Estimated by a model fitted to DFT

A Lu_Hf substitution beside barium on the hafnium site in polar orthorhombic HfO2 was studied in ML-predicted HSE06, where its binding energy (positive if they attract) (Fermi level at the conduction band's bottom) equals -0.24 eV.

A pair made of a N-for-O substitution and vanadium in an interstitial position in α-quartz germanium oxide was studied in surrogate HSE, where its Eb (energy cost of separating the pair) for (N_O–vanadium_i)•• formed from N_O× + vanadium_i•• equals 0.83 eV.

Interstitial N beside a Co_i interstitial in wurtzite AlN was studied in surrogate HSE06, where its neutral-state association energy equals 3.59 eV.

Ni replacing a W atom paired with a vacancy on the Se site in bulk 2H-WSe2 was studied in ML-HSE06, where its energy lowering upon pairing, Ni_W(-1) + v_Se(0) → Ni_W–v_Se(-1) equals 0.6 eV.

F in place of one C atom paired with Sb replacing a C atom in 4H-SiC in P63mc was studied in estimated HSE06, where its binding energy of the complex formed via F_C(+1) + Sb_C(+1) → F_C–Sb_C(+2) equals 0.97 eV.

The Mn_Si-Na_i complex in zircon, ZrSiO4 was studied in ML-HSE06, where its binding energy (attraction positive) for Mn_Si(+1) + Na_i(+1) → Mn_Si–Na_i(+2) equals -0.1 eV.

Within ML-estimated HSE06, a single Lu atom replacing In as a nearest neighbour of one Ag atom in place of a host In atom in crystalline InGaZnO4, with Ga and Zn ordered in rows is found to have an energy lowering upon pairing, Ag_In(-1) + Lu_In(0) → Ag_In–Lu_In(-1) of 0.14 eV.

Substitutional magnesium on the silicon sublattice paired with zinc on the silicon site in silicon was studied in ML-HSE06, where its equilibrium binding energy at mid-gap equals 1.61 eV.

Within ML-predicted HSE06, Ag at a Si site next to Sr replacing a Si atom in alpha-quartz SiO2 is found to have a binding energy of the complex formed via Ag_Si(-1) + Sr_Si(-1) → Ag_Si–Sr_Si(-2) of 1.42 eV.

Within ML-HSE06, F occupying one O site and an extra Ni atom between lattice sites side by side in θ-Al2O3 in C2/m is found to have a reaction energy gain for F_O(-1) + Ni_i(0) → F_O–Ni_i(-1) of 1.13 eV.

Cl on O's site next to Y on Ga's site in β-Ga2O3 was studied in ML-estimated HSE06, where its binding energy (Fermi level at the conduction band's bottom) equals -0.15 eV.

Cu in place of one Mg atom beside Cu in place of one Mg atom in B1 MgO was studied in surrogate HSE06, where its complex binding energy, Cu_Mg(0) + Cu_Mg(+1) → Cu_Mg–Cu_Mg(+1) equals 0.4 eV.

Within ML-estimated HSE06, Ca at a site normally held by Zr and an extra Zr atom between lattice sites on neighbouring sites in monoclinic ZrO2 in P21/c is found to have an association energy for Ca_Zr(-2) + Zr_i(+2) → Ca_Zr–Zr_i(0) of 1.33 eV.

Within estimated HSE06, the As_Zn-P_Se complex in zinc-blende ZnSe is found to have a charge-conserving binding energy for As_Zn(-1) + P_Se(-1) → As_Zn–P_Se(-2) of -0.05 eV.

The nearest-neighbour configuration of the Li_i defect and F substituting for N in wurtzite GaN was studied in ML-predicted HSE06, where its binding energy of the +3 complex equals -1.01 eV.

One Be atom in an interstitial position with the W_La substitutional defect as its nearest neighbour in rhombohedral perovskite LaAlO3 was studied in ML-predicted HSE06, where its energy lowering upon pairing, W_La(-1) + Be_i(0) → W_La–Be_i(-1) equals 2.38 eV.